Machine-learning estimates, not calculations

formula  space group  system  theory  result
HfO2  Pca2_1, No. 29  scandium substituting for hafnium neighboring tantalum substituting for hafnium (Sc(Hf)–Ta(Hf))  ML-estimated HSE06  binding energy Eb for (Sc(Hf)-Ta(Hf))⁶⁻ formed from Sc(Hf)⁻ + Ta(Hf)⁵⁻ (positive = bound) -0.54 eV
4H-SiC  -  ruthenium substituting for carbon neighboring a silicon-on-carbon antisite (Ru(C)–Si(C))  ML-HSE06  binding energy Eb for (Ru(C)-Si(C))³⁺ formed from Ru(C)³⁺ + Si(C)⁰ (positive = bound) 0.31 eV